compound	symmetry	case	functional	remark	result
LaRuGeO	P4/nmm	(001) surface	ML-DFT-r2SCAN	-	NH3 adsorption energy (r2SCAN) -0.96 eV
Au2GaNiRh3Sc2	Amm2	-	ML-DFT-r2SCAN	-	modulus of rigidity 55 GPa
Ge3In6Se4Si3	I-42d	(110) surface	ML-DFT-r2SCAN	-	surface energy γ 0.63 J/m2
calcium tellurate	P212121	-	ML-DFT-r2SCAN	-	effective hole mass 9.0 m₀
Ba3Br6N2Sr3	P3	-	ML-r2SCAN+rVV10	-	E_f -2.07 eV/atom
CoFe	P21/m	(001) surface	ML-DFT-r2SCAN	-	work function 4.27 eV
Sc3CoC4 on InAs(001)	-	-	ML-r2SCAN with HSE06 band edges	this method failed a lab check	electron injection barrier -0.57 eV
Y4ZnInAl2	R-3m	-	ML-DFT-r2SCAN	-	bare plasma frequency ωpl 3.28 eV
LiO (10-10) on a Si (100) substrate	-	-	ML-r2SCAN+rVV10 with HSE06 band edges	-	valence band offset ΔEv (positive if lower in Si) -1.11 eV
SiMg in contact with Al2O3	-	-	ML-DFT-r2SCAN	a learned potential made the glass	rigid work of separation 1.94 J/m2
perovskite sodium zinc fluoride	-	-	ML-DFT-r2SCAN	-	me* 0.51 m₀
LiGaO2 (010)–La (111) interface	-	-	ML-r2SCAN+rVV10	this method failed a lab check	interface separation energy 2.28 J/m2